Rough figures, taken from calculations and perturbed at random.

We report the approximate HSE06 hybrid DFT pair binding energy for neutral defects (> 0 is attractive) for Mg on Cu's site next to interstitial H in Cu2O (Pn-3m) (remark: the host may rearrange around Mg_Cu–H_i(0)) as about 2.77 eV.
Note that the approximate HSE06 hybrid DFT pair binding energy for neutral defects (> 0 is attractive) for a vacancy of O next to interstitial H in HfSiO4 (I41/amd) is about 2.1 eV.
According to approximate HSE06 hybrid DFT, the pair binding energy for neutral defects (> 0 is attractive) for the Ga–As complex (GaSi–AsSi) in zinc-blende SiGe (ordered alloy) (remark: As_Si–Ga_Si(0) can rearrange into a lower defect) equals 1.36 eV.
The approximate HSE06 hybrid DFT pair binding energy for neutral defects (> 0 is attractive) for the H–Al complex (H_i–Al_Zr) in monoclinic ZrO2 is 5.18 eV.
The approximate HSE06 hybrid DFT functional places the pair binding energy for neutral defects (> 0 is attractive) for the H–F complex (H_i–F_O) in α-Al2O3 at about 4.41 eV.
For Ca on Al's site next to Hf on Al's site in wurtzite AlN (P63mc), the approximate HSE06 hybrid DFT pair binding energy for neutral defects (> 0 is attractive) is about 4.4 eV.
Evaluating the pair binding energy for neutral defects (> 0 is attractive) for the Zr–As complex (ZrSi–AsSi) in alpha-quartz SiO2 (P3221) with approximate HSE06 hybrid DFT gives 0.46 eV.
As for the Zn–Si complex (ZnGa–SiGa) in beta-Ga2O3 (C2/m), the pair binding energy for neutral defects (> 0 is attractive) with approximate HSE06 hybrid DFT comes out at about 3.65 eV.
We consider the Zn–Cl complex (ZnGa–ClO) in monoclinic Ga2O3, for which the approximate HSE06 hybrid DFT pair binding energy for neutral defects (> 0 is attractive) is 3.74 eV.
The pair binding energy for neutral defects (> 0 is attractive) obtained with approximate HSE06 hybrid DFT for the vacancy–Li complex (VZn–LiZn) in wurtzite ZnO (remark: a level of Li_Zn(0) may be missing; Li_Zn probably holds its hole too weakly here) is about 0.45 eV.
In approximate HSE06 hybrid DFT, the pair binding energy for neutral defects (> 0 is attractive) associated with the Sc–Mg complex (ScHf–MgHf) in m-HfO2 is about 0.4 eV.
Checked the approximate HSE06 hybrid DFT pair binding energy for neutral defects (> 0 is attractive) for the vacancy–O complex (VIn–OP) in cubic InP (F-43m) (remark: O_P–v_In can rearrange into a lower defect; v_In(0) can rearrange into a lower defect; the host may rearrange around v_In(0); v_In can rearrange into a lower defect) and got 1.84 eV.
